A fitted model's guesses for possibly hypothetical materials.

When Se0.45Sb0.35Ag0.2 glass is calculated with ML-r²SCAN (remark: a learned potential made the glass), the static dielectric constant is 28.8.
We ran ML-r²SCAN on a dilute Mo solute in W (space group Pm-3n) and found that its heat of solution from its element is 0.04 eV.
When a lanthanum-on-tin antisite defect in La2SnO5 (space group #33) is calculated with ML-HSE06 (remark: further charges may be stable), the transition level above valence band (0/-1) is 0.96 eV.
We ran ML-r²SCAN+rVV10 with HSE06 band edges on In on Ti's site in AgInTiTe4 (space group I-4) (remark: further charges may be stable) and found that its transition level above valence band (0/-1) is 0.12 eV.
When P63mc ZnS(10-10) on P-3m1 PtSe2(0001) is calculated with ML-r²SCAN+rVV10 (remark: this method failed a lab check), the work of separation is 0.36 J/m².
When an amorphous SiO2/HfO2 gate stack with 75% B–25% Nd oxide dipole layer is calculated with ML-r²SCAN (remark: a learned potential made the glass; this method failed a lab check; the HfO2 is largely crystalline), the threshold shift is -0.312 V.
When Cu3Au(111) bonded to fluorite-type CaF2(110) is calculated with ML-r²SCAN+rVV10 (remark: this method failed a lab check), the work of separation is 0.49 J/m².
When iron at the tin position in Ca2Sn3O8 (space group #186) is calculated with ML-r²SCAN with HSE06 band edges (remark: further charges may be stable), the transition level above valence band (0/-1) is 2.40 eV.
We ran ML-r²SCAN+rVV10 on C8H12ClNO3 (space group P1) and found that its bulk modulus is 13.7 GPa.
We ran ML-r²SCAN+U on Ni3Mo2O8(SO3) (space group P-1) and found that its shear modulus is 57 GPa.
When LiScSiS4 (space group #62) is calculated with ML-r²SCAN, quasi-harmonic to first order, the mean linear thermal expansion at 300 K by r2SCAN is 16.2 10⁻⁶/K.
When ScV3N (space group #31) is calculated with ML-r²SCAN, the formation energy is -0.68 eV/atom.
When the GaAs0.25P0.75–Si0.125Ge0.875 heterointerface on a (110) Si substrate is calculated with ML-HSE06+SOC (remark: this method failed a lab check), the electron barrier from the first layer into the second is -0.33 eV.
When Cs3MgF5 (space group #140) is calculated with ML-r²SCAN, the electron effective mass is 0.47 m_e.
We ran an ML model of a dielectric-dependent hybrid+SOC on the β-AlGaO3–β-Al1.5In0.5O3 heterointerface on a (010) β-Al0.75Ga1.25O3 substrate (remark: this method failed a lab check) and found that its electron barrier from the first layer into the second is -0.40 eV.
We ran ML-r²SCAN with HSE06 band edges on a TaMoN/ZnO(0001) Schottky junction (remark: this method failed a lab check) and found that its electron barrier is -0.62 eV.
We ran ML-r²SCAN+rVV10 with HSE06 band edges on Pm-3m ScRh3(110) on top of F-43m InP(100) (remark: this method failed a lab check) and found that its electron barrier is 0.54 eV.
We ran ML-r²SCAN+rVV10 with HSE06 band edges on a P21/c LaTaO4(100)/I-42d SiO2(110) stack, lattice match 2 and found that its valence offset (film less substrate) is 1.19 eV.
We ran ML-r²SCAN+rVV10 with HSE06 band edges on Fm-3m Rh(110) on Pbcn Rh2S3(010) (remark: this method failed a lab check) and found that its electron barrier is 0.53 eV.
When BaAg2Te2(01-11) (space group #164) (from the bulk band edges) is calculated with ML-r²SCAN, the ionization potential is 4.47 eV.
When the (100) surface of MnMgAu2Al2 (space group I-4m2) is calculated with ML-r²SCAN, the work function is 4.28 eV.
When Zn0.9375Cd0.0625Te/In0.875Ga0.125P on InP(001) is calculated with ML-HSE06+SOC (remark: this method failed a lab check), the hole barrier from the first layer into the second is 0.54 eV.
We ran ML-r²SCANh on Tm2MgO4 (space group Pnma) and found that its static dielectric constant is 16.5.
When amorphous In47Sn34Ge19 oxide is calculated with ML-r²SCAN (remark: a learned potential made the glass), the static dielectric constant is 14.3.
We ran ML-r²SCAN on Sr2Y4Ga6Ir2Pt11 (space group #115) and found that its formation energy is -0.98 eV/atom.
When interstitial aluminum in GaAl4P5 (space group #36) is calculated with ML-r²SCAN+rVV10 with HSE06 band edges (remark: further charges may be stable), the transition level above valence band (0/-1) is 2.35 eV.
When the interface between Fe3Sn and a-ZrO2 is calculated with ML-r²SCAN (remark: a learned potential made the glass), the unrelaxed work of separation is 0.45 J/m².
We ran ML-r²SCAN+D3 on Se0.41Sb0.33Ge0.26 glass (remark: a learned potential made the glass) and found that its predicted gap without tail states is 1.17 eV.
We ran ML-r²SCAN+rVV10 on Fm-3m PbTe(100) on P3121 GeO2(10-10) (remark: this method failed a lab check) and found that its work of separation is 1.14 J/m².
When Cu(100)/1L ZrNCl is calculated with ML-r²SCAN+rVV10, the unrelaxed work of separation is 0.44 J/m².
When BaRhTaO6 (space group P312) is calculated with ML-r²SCAN, the electronic permittivity is 6.46.
We ran an ML model of a dielectric-dependent hybrid+SOC on the AgNbO3–LaYO3 heterointerface on a (001) PrScO3 substrate (remark: this method failed a lab check) and found that its electron barrier from the first layer into the second is 3.80 eV.